Q: What does ML-r2SCAN give for a (0 1 1)-oriented surface of Er$_{4}$Sc$_{2}$O$_{9}$ (P2$_{1}$/c)?
A: The occupied surface-state energy referenced to the valence band top is 0.60 eV.

Task: estimate the ML-r2SCAN+rVV10 result for SrY$_{3}$TeSe$_{3}$ (P2$_{1}$/m).
Answer: position of the lowest plasmon resonance 5.4 eV